ML estimates for known or invented materials (not simulated directly)

When Sc on Ca's site in CaZn2As2 [P-3m1] is calculated with ML-r2SCAN with HSE06 band edges (remark: further charges may be stable), the trap level Et − Ev (+1/0) is 1.06 eV.

When dysprosium on the cadmium site in ordered CdSiAs0.5P1.5 [No. 5] is calculated with ML-r2SCAN with HSE06 band edges (remark: further charges may be stable; 4f levels left out), the trap level Et − Ev (+1/0) is 1.80 eV.